Estimates, from a fitted model

# ML-estimated melting point T_m [K]; ML-estimated bulk modulus [GPa]; ML-estimated formation enthalpy [eV/atom]; ML-estimated isotropic shear modulus [GPa]; ML-estimated Debye temperature [kelvin]
PbTe0.53Cd0.47 691 41.4 -0.21 13.9 122
LiH3WF10 366 16.2 -2.35 9.9 248
Mg1 Sb1 Se3 977 33.5 -0.67 17.9 203
Eu0.7Ca0.3O 2263 106 -3.21 60 385
Al2 Co2 Fe1 La6 S15 1609 65 -1.83 28.8 283
Sc3 Te2 1929 66 -1.13 35.4 255
Al3 Te4 1141 26.4 -0.66 14.3 197
Br8 Dy5 1248 25.0 -1.83 13.5 174
Br6 Mn4 O1 885 23.3 -1.32 10.9 174
Cl4 Ga1 Li1 493 13.7 -1.65 7.1 198
Fe1 P1 Se1 1409 130 -0.43 122 583
Gd26Fe8In9 1212 52 -0.37 27.1 202
Bi2 Sn1 504 41.1 -0.03 14.6 136
LiSCeN 1652 84 -1.77 47.9 379
As2 K2 S6 Si1 775 17.8 -0.78 10.0 213
Be2 Cl4 I6 K3 Tb1 752 14.1 -1.65 6.6 137